crystal  space group  system  method  remark  result
non-crystalline Nb$_{20.1}$Al$_{8.2}$Zr$_{3.1}$O$_{68.7}$  -  -  ML-r²SCAN  a learned potential made the glass  static dielectric constant 18.1
C4SnPdO6  C2  -  ML-r²SCAN  -  predicted band gap 1.72 eV
tetragonal YSi$_{2}$(001)/tetragonal PbClF(001) interface  -  -  ML-r2SCAN+rVV10 with HSE06 band edges  this method failed a lab check  electron barrier 0.84 eV
trigonal BaMg$_{2}$Sb$_{2}$(0001)/GeO$_{2}$(10$\bar{1}$0) (P3$_{2}$21) heterojunction, coincidence cell 2  -  -  ML-r2SCAN+rVV10 with HSE06 band edges  -  valence offset (film less substrate) 3.98 eV
Fm-3m CaSe(100) on P-3m1 MgO2H2(0001)  -  -  ML-r2SCAN+rVV10 with HSE06 band edges  -  valence offset (film less substrate) 1.75 eV
La$_{0.5}$Y$_{0.5}$Al$_{0.5}$Sc$_{0.5}$O$_{3}$/KTa$_{0.5}$Nb$_{0.5}$O$_{3}$ on La$_{0.5}$Y$_{0.5}$Al$_{0.5}$Sc$_{0.5}$O$_{3}$(001)  -  -  an ML model of a dielectric-dependent hybrid+SOC  this method failed a lab check  hole barrier from the first layer into the second -0.02 eV
solid solution of phosphorus in nickel at a temperature of 800 K  -  -  ML-r²SCAN  -  free energy of segregation to grain boundaries -1.01 eV
non-crystalline SbTeSe (atomic ratio Sb:Te:Se = 34:39:27)  -  -  ML-r2SCAN+D3  a learned potential made the glass  formation energy -0.07 eV/atom
lithium niobium iron germanide Li$_{8}$Nb$_{9}$Fe$_{4}$Ge$_{12}$  P$\bar{4}$3m, #215  -  ML-r²SCAN  -  plasma frequency 1.39 eV
non-crystalline GaAgGeSe (atomic ratio Ga:Ag:Ge:Se = 23:6:40:31)  -  -  ML-r2SCAN+rVV10  a learned potential made the glass  density 5.33 g/cm³
non-crystalline Si$_{18.2}$La$_{13.9}$Hf$_{3.6}$O$_{64.3}$  -  -  ML-r2SCAN+rVV10  a learned potential made the glass  density 4.80 g/cm³
Al$_{0.0625}$Ga$_{0.9375}$As$_{0.75}$P$_{0.25}$/Al$_{0.125}$Ga$_{0.875}$As$_{0.625}$Sb$_{0.375}$ on InP(001)  -  -  ML-HSE06+SOC  this method failed a lab check  electron barrier from the first layer into the second 0.10 eV
Mo$_{5}$Pt$_{3}$ intermetallic  Cmmm, #65  (001) facet  ML-r²SCAN  -  work function 4.82 eV
lead zirconium oxide Pb$_{3}$ZrO$_{5}$  Pca2$_{1}$, #29  (010) facet  ML-r2SCAN+rVV10  -  ionization energy 5.03 eV
monolayer MoSi2N4 on Pb(100)  -  -  ML-r2SCAN+rVV10 with HSE06 band edges  this method failed a lab check  electron barrier 0.20 eV
SrGeTeO$_{6}$  P312, #149  substitutional Br impurity at the O site (Br$_{\mathrm{O}}$), in the growth regime where the defect forms most readily  ML-r2SCAN with HSE06 band edges  further charges may be stable  formation energy with Fermi level in mid gap 1.99 eV